Surrogate-model predictions for known or invented materials (not calculations)

ML-r²SCAN+rVV10 with HSE06 band edges predicts that a Hg interstitial (Hg_i) in P (Cmce, #64) (in the growth that favours it most) (remark: further charges may be stable) has a formation energy with Fermi level in mid gap of 2.24 eV.
ML-r²SCAN with HSE06 band edges gives a vacant N site (VN) in Ca2ZnMoN4 (Pmn21, #31) (in the growth that favours it most) (remark: further charges may be stable) a formation energy with Fermi level in mid gap of 1.13 eV.
ML-r²SCAN with HSE06 band edges predicts that an Ag substitutional on Si (AgSi) in NaSi (C2/c, #15) (in the growth that favours it most) (remark: further charges may be stable) has a formation energy with Fermi level in mid gap of 1.29 eV.
ML-r²SCAN with HSE06 band edges predicts that Si on Ga's site in GaN (P63mc) (in the growth that favours it most) (remark: further charges may be stable) has a formation energy with Fermi level in mid gap of -0.60 eV.
ML-r²SCAN with HSE06 band edges predicts that a vacant F site (VF) in Li3AlF6 (Pna21, #33) (in the growth that favours it most) (remark: further charges may be stable) has a formation energy with Fermi level in mid gap of -0.39 eV.
an ML model of the study of a defect (r²SCAN, against HSE06's band edges) gives a vacant Zn site (VZn) in Zn2PdO4 (P4322, #95) (remark: further charges may be stable) a defect's formation energy in mid-gap, under the growth that favours it of 2.77 eV.
an ML model of the study of a defect (r²SCAN+rVV10, against HSE06's band edges) gives a Fe substitutional on Si (FeSi) in Ag2MgSiTe4 (I-42m, #121) (remark: further charges may be stable) a defect's formation energy in mid-gap, under the growth that favours it of 0.83 eV.
ML-r²SCAN+rVV10 with HSE06 band edges gives As vacancy in LaCdAsSe (Pmmn) (in the growth that favours it most) (remark: further charges may be stable) a formation energy with Fermi level in mid gap of 1.23 eV.
ML-r²SCAN with HSE06 band edges gives an Al-on-Cu antisite defect (AlCu) in CuAlO2 (R-3m, #166) (in the growth that favours it most) (remark: further charges may be stable) a formation energy with Fermi level in mid gap of 5.53 eV.
ML-r²SCAN with HSE06 band edges predicts that an Ir interstitial (Ir_i) in CrO3 (P-1, #2) (in the growth that favours it most) (remark: further charges may be stable) has a formation energy with Fermi level in mid gap of 1.83 eV.
an ML model of the study of a defect (r²SCAN+rVV10, against HSE06's band edges) predicts that a N substitutional on Te (NTe) in MgTe (P63/mmc, #194) (remark: further charges may be stable) has a defect's formation energy in mid-gap, under the growth that favours it of 2.13 eV.
ML-r²SCAN+rVV10 with HSE06 band edges gives a Li substitutional on Mg (LiMg) in MgBaTe2 (Pmc21, #26) (in the growth that favours it most) (remark: further charges may be stable) a formation energy with Fermi level in mid gap of -0.01 eV.
an ML model of the study of a defect (r²SCAN, against HSE06's band edges) predicts that interstitial Co in LuScO3 (Ibca) (remark: further charges may be stable) has a defect's formation energy in mid-gap, under the growth that favours it of 2.43 eV.
ML-r²SCAN+rVV10 with HSE06 band edges gives the O self-interstitial (O_i) in La2O2(O2) (Amm2, #38) (in the growth that favours it most) (remark: further charges may be stable) a formation energy with Fermi level in mid gap of -0.23 eV.
ML-r²SCAN with HSE06 band edges gives a vacant O site (VO) in Bi3B5O12 (Ia-3d, #230) (in the growth that favours it most) (remark: further charges may be stable) a formation energy with Fermi level in mid gap of 2.04 eV.
ML-r²SCAN+rVV10 with HSE06 band edges predicts that a H interstitial (H_i) in ordered MgSnAs1.5P0.5 (C2, #5) (in the growth that favours it most) (remark: further charges may be stable) has a formation energy with Fermi level in mid gap of 1.38 eV.
ML-r²SCAN with HSE06 band edges gives an Er substitutional on Bi (ErBi) in BiGaTeO6 (P312, #149) (in the growth that favours it most) (remark: further charges may be stable) a formation energy with Fermi level in mid gap of 0.39 eV.
an ML model of the study of a defect (r²SCAN, against HSE06's band edges) gives a Gd substitutional on Tl (GdTl) in RbTlAu2Se2 (Amm2, #38) (remark: further charges may be stable) a defect's formation energy in mid-gap, under the growth that favours it of 1.82 eV.
ML-r²SCAN with HSE06 band edges gives a Cl interstitial (Cl_i) in FeAs2 (Pnnm, #58) (in the growth that favours it most) (remark: further charges may be stable) a formation energy with Fermi level in mid gap of 3.56 eV.
ML-r²SCAN+rVV10 with HSE06 band edges gives a Si substitutional on B (SiB) in NaCdBTe3 (Cm, #8) (in the growth that favours it most) (remark: further charges may be stable) a formation energy with Fermi level in mid gap of 1.32 eV.
an ML model of the study of a defect (r²SCAN, against HSE06's band edges) predicts that a Ga interstitial (Ga_i) in AlTaO3 (P21, #4) (remark: further charges may be stable) has a defect's formation energy in mid-gap, under the growth that favours it of 3.28 eV.
ML-r²SCAN with HSE06 band edges gives Na on Zr's site in Na2ZrTe3 (C2/m) (in the growth that favours it most) (remark: further charges may be stable) a formation energy with Fermi level in mid gap of 0.67 eV.
ML-r²SCAN+rVV10 with HSE06 band edges predicts that an As substitutional on Se (AsSe) in RbBSe3 (P21/c, #14) (in the growth that favours it most) (remark: further charges may be stable) has a formation energy with Fermi level in mid gap of 0.69 eV.
ML-r²SCAN with HSE06 band edges predicts that a N substitutional on S (NS) in Bi4Cu4S9 (Pnma, #62) (in the growth that favours it most) (remark: further charges may be stable) has a formation energy with Fermi level in mid gap of 2.67 eV.